- Na2VMo2AsO12 (space group Pca21), temp. 300 K: ML-r2SCAN lattice thermal conductivity without isotope scattering 1.38 W/mK